Estimates from a network trained on simulations for possibly hypothetical materials (not simulated directly):

According to ML-DFT (r2SCAN), TaAlMn2 (space group Pmma, No. 51) has a Re(ε) at 633 nm of 3.4.

According to ML-DFT (r2SCAN), Ti3Mn7In2GaC3 (space group P-1) has a Re(ε) at 633 nm of 3.6.

According to ML-DFT (r2SCAN), CaLa12Ga4Co6Ni3Pd4 (space group R-3m, No. 166) has a Re(ε) at 633 nm of -1.1.

At the ML-DFT (r2SCAN) level, Sc3IrAl2 (space group P4/mmm, No. 123) shows a Re(ε) at 633 nm of 0.7.

At the ML-DFT (r2SCAN) level, YAg5Zn2 (space group Immm, No. 71) shows a Re(ε) at 633 nm of -16.4.

According to ML-DFT (r2SCAN), LuGa2 (space group I4/mmm, No. 139) has a Re(ε) at 633 nm of -0.7.

At the ML-DFT (r2SCAN) level, CaPt4Ge2 (space group P2/m, No. 10) shows a Re(ε) at 633 nm of -2.1.

At the ML-DFT (r2SCAN) level, Sr3Ir7Ga2 (space group R-3m, No. 166) shows a Re(ε) at 633 nm of -13.3.